These calculated values have been blurred a little, so none is exact

crystal  symmetry  system  method  remark  result
ferroelectric orthorhombic HfO2  -  nearest-neighbour configuration of a single O vacancy and the Mg-on-Hf substitution  approximate HSE06  -  fixed-charge binding energy for Mg_Hf(-2) + v_O(+2) → Mg_Hf–v_O(0) 1.73 eV
4H-SiC  -  beryllium atom occupying a silicon site paired with a fluorine interstitial  approximate HSE06  Be_Si–F_i can rearrange into a lower defect  charge-conserving binding energy for Be_Si(-1) + F_i(+1) → Be_Si–F_i(0) 2.9 eV
Hf0.5Zr0.5O2 in hafnia's polar orthorhombic form, with Hf and Zr in alternate (001) planes  -  Y replacing a Hf atom next to the O vacancy  approximate HSE06  -  binding energy for all-neutral constituents 3.59 eV
zinc-blende GaAs  -  one N atom in place of a host As atom as a nearest neighbour of one Si atom in place of a host As atom  approximate HSE06  -  binding energy at E_F = mid-gap -0.05 eV
alpha-Al2O3  R-3c  N substituting for O in the first coordination shell of the Zr-on-Al substitution  approximate HSE06  -  energy released by the reaction N_O(-1) + Zr_Al(-1) → N_O–Zr_Al(-2) -0.58 eV
monoclinic ZrO2  -  C_O-La_Zr pair  approximate HSE06  -  binding energy in the neutral charge state 3.09 eV